Calculated results with some random noise added

4H-silicon carbide, Li_i migration, singly positive by approximate HSE06 => migration barrier within the (0 0 1) plane 1.7 eV
bixbyite yttrium(III) oxide, As_i migration, triply positive by approximate HSE06 => E_mig for 3D diffusion 1.8 eV
BN [F-43m], Zr migration by the interstitial mechanism, zinc-blende, charge +2 by approximate HSE06 => E_mig for 3D diffusion 3.44 eV
corundum aluminium oxide, Zr_i migration, doubly positive by approximate r2SCAN => energy barrier for migration along [0 0 1] 2.63 eV
InP [F-43m], La migration by the interstitial mechanism, zinc-blende, charge +3 by approximate r2SCAN => E_mig for 3D diffusion 0.46 eV
β-gallia, Co_i migration, triply positive by approximate r2SCAN (remark: r2SCAN's barrier changed by -0.31 eV from the smaller supercell to the larger, so it may not be converged in the cell's size; At the highest saddle the closed shell isn't the lowest electronic state; If the spin changes on the way, to 4 unpaired electrons, the barrier in r2SCAN in the smaller cell could be as low as 1.05 eV; In r2SCAN, in the smaller cell, this record's own spin lies at only 0.96 eV at the highest saddle of the path with 4 unpaired electrons; If the spin changes on the way, to 2 unpaired electrons, the barrier in r2SCAN could be as low as 0.83 eV; If the spin changes on the way, to 2 unpaired electrons, the barrier in HSE06 could be as low as 0.78 eV; In r2SCAN, in the smaller cell, this record's own spin lies at only 0.80 eV at the highest saddle of the path with 2 unpaired electrons) => energy barrier for migration along [0 1 0] 1.82 eV
rutile germanium oxide, Pt_i migration, doubly positive by approximate r2SCAN => energy barrier for migration along [0 0 1] 1.7 eV
zinc-blende ZnTe, Sb_i migration, singly positive by approximate r2SCAN => E_mig for 3D diffusion 0.41 eV